Machine-learning estimates, not calculations

Calculations on Ho$_2$O$_2$Se(0001) with a CoPt(001) overlayer with ML-estimated r2SCAN+rVV10 (remark: this method failed a lab check: work of separation) yield a work of separation of 1.9 J/m².
Calculations on YP(100) with an YH$_2$(110) overlayer with ML-estimated r2SCAN+rVV10 yield a work of separation of 1.2 J/m².
With ML-estimated r2SCAN+rVV10, we obtain for Nb$_3$Sn(111) with a WN(0001) overlayer a work of separation of 5.3 J/m².
Calculations on rhombohedral CuInO2(01-12) with a cubic K2PtCl6(111) overlayer with ML-estimated r2SCAN+rVV10 yield a work of separation of 0.7 J/m².
With ML-estimated r2SCAN+rVV10, we obtain for RbDyO$_2$(0001) with a CuInSe$_2$(103) overlayer a work of separation of 0.4 J/m².
With ML-estimated r2SCAN+rVV10, we obtain for TlI(001) with a Nb(111) overlayer (remark: this method failed a lab check: work of separation) a work of separation of 1.3 J/m².
Calculations on CuAl(11$\bar{2}$) with a SrNb$_4$O$_6$(001) overlayer with ML-estimated r2SCAN+rVV10 yield a work of separation of 1.3 J/m².
Calculations on I4/mmm Pa(101) on I4/mcm Zr2Si(211) with ML-estimated r2SCAN+rVV10 yield a work of separation of 3.5 J/m².
Calculations on CoAl(110) on SrO(001) (rock salt structure) with ML-estimated r2SCAN+rVV10 (remark: this method failed a lab check: a work of adhesion's change between two substrates) yield a work of separation of 0.9 J/m².
With ML-estimated r2SCAN+rVV10, we obtain for AgMg(110) deposited on Ta-terminated Ta$_2$N(10$\bar{1}$1) (remark: this method has passed no lab check, and failed one on pairs that react) a work of separation of 3 J/m².
Calculations on hexagonal CdSe(0001)A with a NbSi$_2$(0001) overlayer with ML-estimated r2SCAN+rVV10 (remark: this method failed a lab check: work of separation) yield a work of separation of 1.1 J/m².
Calculations on hexagonal CdS(11$\bar{2}$0) with a NiGe(001) overlayer with ML-estimated r2SCAN+rVV10 (remark: this method failed a lab check: work of separation) yield a work of separation of 0.8 J/m².
With ML-estimated r2SCAN+rVV10, we obtain for GaAs(100) with an AlInAs$_2$(001) [zincblende (100)] overlayer a work of separation of 1.8 J/m².
Calculations on CuGaSe$_2$(110) with an ilmenite-type CaSnO$_3$(10$\bar{1}$4) overlayer with ML-estimated r2SCAN+rVV10 yield a work of separation of 1 J/m².
With ML-estimated r2SCAN+rVV10, we obtain for PbTi$_3$O$_7$(001) with a Cs$_2$ZrCl$_6$(111) overlayer a work of separation of 0.5 J/m².
Calculations on SrN$_6$(001) with a BaZnO$_2$(01$\bar{1}$2) overlayer with ML-estimated r2SCAN+rVV10 yield a work of separation of 0.7 J/m².
With ML-estimated r2SCAN+rVV10, we obtain for P63/mmc Ti(0001) on Pbcn MgNb2O6(010) (remark: this method failed a lab check: work of separation) a work of separation of 3.2 J/m².
With ML-estimated r2SCAN+rVV10, we obtain for Pd(111) with a Cu$_2$GeTe$_3$(101) overlayer a work of separation of 2.3 J/m².
With ML-estimated r2SCAN+rVV10, we obtain for Pnma Ni2Si(001) on Pm-3n Mo3Ge(100) a work of separation of 4.6 J/m².
Calculations on KH(110) with a SrAu$_2$O$_4$(110) overlayer with ML-estimated r2SCAN+rVV10 yield a work of separation of 1.8 J/m².
With ML-estimated r2SCAN+rVV10, we obtain for As$_2$Te$_3$(001) with an YCu$_5$(10$\bar{1}$0) overlayer (remark: this method failed a lab check: work of separation) a work of separation of 2.2 J/m².
With ML-estimated r2SCAN+rVV10, we obtain for P4/mmm FePt(101) on P63/mmc Pt2Si3(0001) a work of separation of 3 J/m².
Calculations on Sr$_3$Ti$_2$O$_7$(001) with a LaSF(101) overlayer with ML-estimated r2SCAN+rVV10 yield a work of separation of 0.6 J/m².
Calculations on BaAg$_5$(11$\bar{2}$1) with a Co$_2$B(211) overlayer with ML-estimated r2SCAN+rVV10 yield a work of separation of 2.3 J/m².